However they are worded, all statements below give machine-learned estimates of the named method's results, not calculations or measurements. Some random noise has been added.

For a system consisting of baddeleyite-structured HfO2(-111) covered first with 0.83 ML of F and then with Pd(001) (remark: this method failed a lab check: a work of adhesion's change between two substrates), the ML-predicted r²SCAN+rVV10 relaxed work of separation (cost per unit area of detaching the film, with the impurity on the more favourable face) is 1.61 J/m2.
The ML-predicted r²SCAN+rVV10 number for the relaxed film-substrate work of separation of the Al3Sc(111)/IrO2(110) interface with 6.7 atoms of F per square nanometre (remark: this method has passed no lab check, and failed one on pairs that react) is 3.62 J/m2.
In the ML-predicted r2SCAN meta-GGA description of CuZn(110) on ZrN(001) with 4.2 Cl atoms per square nanometre where the two meet (remark: not checked against measurements), the film-substrate work of separation (including relaxation, with the impurity remaining on the surface where it is more stable) is about 0.15 J/m2.
Property: relaxed interfacial work of separation; system: an overlayer of Pt(001) on WO3(001) with Si at an areal density of 7.4 nm^-2 at the buried interface (remark: not checked against measurements); ML-predicted r2SCAN meta-GGA value: 1.0 J/m2.
If ML-predicted r²SCAN+rVV10 is used for Nb(110) in contact with GaN(10-10) across an interface containing B at an areal density of 2.3 nm^-2 (remark: this method failed its lab check), the resulting relaxed work of separation (cost per unit area of detaching the film, with the impurity on the more favourable face) is 3.2 J/m2.
At the ML-predicted r²SCAN+rVV10 level, the work of separation (relaxed separated slabs minus the joined interface, per unit area, with the impurity on its preferred side) for Ta(110) on BaO-ended BaTiO3(001) with 8.4 Cl atoms per square nanometre where the two meet (remark: this method failed a lab check: a work of adhesion's change between two substrates) is about 0.7 J/m2.
What does ML-predicted r2SCAN meta-GGA give for the interfacial work of separation of Ta(110) on BeO(11-20) with S at 1/2 monolayer coverage where the two meet (remark: not checked against measurements)? 0.10 J/m2.
Density functional theory with ML-predicted r2SCAN meta-GGA puts the impurity-modified work of separation for the W(110)/N-ended ε-TaN-structured TaN(11-21) junction incorporating Cl at an areal density of 10.7 nm^-2 (remark: not checked against measurements) at 0.75 J/m2.
For In(101)/TaN-ended Ta2N(-12-11) with an amount of Cl equivalent to 0.82 ML between film and substrate (remark: not checked against measurements), the interfacial work of separation (both surfaces relaxed, impurity retained by the one that binds it more strongly) at the ML-predicted r2SCAN meta-GGA level of theory is 0.2 J/m2.
The value we adopt for the ML-predicted r²SCAN+rVV10 relaxed work of separation (impurity left on the energetically preferred surface) of the Rh(111)/YF3(010) interface with 12.7 atoms/nm² of B (remark: this method failed a lab check: a work of adhesion's change between two substrates) is 0.4 J/m2.
According to ML-predicted r²SCAN+rVV10, the relaxed work of separation (impurity left on the energetically preferred surface) for the Pd(001)/MoO2(100) interface with P at 1.10 monolayer coverage (remark: this method has passed no lab check, and failed one on pairs that react) equals about 0.91 J/m2.
Estimated work of separation (relaxed, with the impurity staying on whichever surface gives the lower energy) for Os(0001) bonded to RuSi(110) with 4.8 S atoms per square nanometre in between (remark: not checked against measurements) (ML-predicted r2SCAN meta-GGA): 0.5 J/m2.
Method: ML-predicted r²SCAN+rVV10; property: impurity-modified work of separation; structure: Cr(110) on NaCl(001) with 9.7 O atoms per square nanometre where the two meet (remark: this method failed a lab check: a work of adhesion's change between two substrates); value: about 0.6 J/m2.
Question: For Cu(001) on VN(110) with S at a dose of 1.1e15 cm^-2 trapped beneath the film (remark: this method has passed no lab check, and failed one on pairs that react), what is the relaxed interfacial work of separation in ML-predicted r²SCAN+rVV10? Answer: 2.0 J/m2.
[ML-predicted r2SCAN meta-GGA] The relaxed adhesion energy (work per area to split the interface, minimized over which surface keeps the impurity) for a film of Ga(010) on 4H-structured SiC(11-20) with 1.38 ML of H at the interface (remark: not checked against measurements) is about 0.91 J/m2.
The relaxed separation work for TiN(001) on OsO2(110) with C at 0.20 monolayer coverage between them (remark: this method has passed no lab check, and failed one on pairs that react), according to ML-predicted r²SCAN+rVV10, is about 3.2 J/m2.
Property: work of adhesion (energy per area to part the interface into relaxed surfaces, leaving the impurity where the energy is lower); system: Ag(111) deposited over 11.8 atoms/nm² of H on N-ended Ta2N(11-21) (remark: this method has passed no lab check, and failed one on pairs that react); ML-predicted r²SCAN+rVV10 value: about 1.0 J/m2.
The ML-predicted r2SCAN meta-GGA data give the film-substrate work of separation (including relaxation, with the impurity remaining on the surface where it is more stable) for the Co(0001)/tetragonal zirconia-structured HfO2(001) junction incorporating 3.1 atoms/nm² of N (remark: not checked against measurements) as about 1.26 J/m2.
